Estimates from a network trained on simulations for real and hypothetical materials (not first-principles results):

Formula & Symmetry & Case & Functional & Remark & Result \\
\hline
1L GaS on a TiN(110) electrode & - & - & ML-r²SCAN+rVV10 & - & unrelaxed work of separation W_sep 1.87 J/m² \\
tetragonal Ti₂Fe₄GaAs & P4/mmm & - & ML-r²SCAN+rVV10 & - & mean κ_lat at room temperature with no phonon–isotope scattering (r2SCAN phonon BTE) 40 W m-1 K-1 \\
a-GeTeS (atomic ratio Ge:Te:S = 38:36:26) & - & - & ML-r²SCAN+rVV10 & a learned potential made the glass & Young modulus 23.4 GPa \\
Cu(HSeO3)2 & P21/c & - & ML-r²SCAN and HSE06 & - & high-frequency dielectric constant ε∞ 3.07 \\
Cu/a-ZrO₂ gate stack & - & - & ML-DFT-r2SCAN & a learned potential made the glass; this method failed a lab check & Φm,eff 4.08 eV \\
amorphous Si79Sc15Zr6 oxide & - & - & ML-r²SCAN+rVV10 & a learned potential made the glass & formation energy per atom -3.09 eV/atom \\
trigonal BaBPO₅ & P3₂21 & - & ML-DFT-HSE06 & without LO-TO splitting & highest optical phonon frequency at Γ 1262 cm-1 \\
MgGaAlON2 & Cmc21 & (131) surface & ML-DFT-r2SCAN & - & VBM depth below vacuum 5.17 eV \\
triclinic K₄H₂₇C₁₄N₉O₁₆ & P1̄ & - & ML-DFT-HSE06 & - & predicted bandgap energy 5.20 eV \\
β-Bi₂O₃/β-Al₁.₅In₀.₅O₃ grown on β-In₀.₂₅Ga₁.₇₅O₃(010) & - & - & an ML model of a dielectric-dependent hybrid + SOC & this method failed a lab check & VBM of β-Bi₂O₃ relative to β-Al₁.₅In₀.₅O₃ 1.10 eV \\
YCo₃ on c-BN(001) & - & - & ML-r²SCAN with HSE06 band edges & this method failed a lab check & Schottky barrier to the conduction band 3.57 eV \\
amorphous Nb oxynitride with 46% N & - & - & ML-r²SCAN+rVV10 & a learned potential made the glass & formation energy per atom -2.03 eV/atom \\